Estimated by a model fitted to DFT

Crystal, Method, Work of separation [J/m²]
cubic ScB12(111)/orthorhombic ScGe2(010) interface, estimated r2SCAN+rVV10, 3.66